Machine-learning estimates, not calculations

Compound  Functional  Work of separation W_sep [J m-2]
P4/mbm V3B2(110) on Pnnm PtGe2(110)  surrogate r2SCAN+rVV10  3.67
ScRh3(111)/Ta(111)  surrogate r2SCAN+rVV10  4.93